Surrogate-model predictions

formula & system & method & result \\
\hline
beta-trisilicon tetranitride & H_i–As_Si & ML-estimated HSE06 & binding energy Eb (positive = bound) for EF at midgap 0.83 eV \\
rutile tin(IV) oxide & Se_O–N_O & ML-HSE06 & binding energy Eb (positive = bound) for EF at the VBM -1.52 eV \\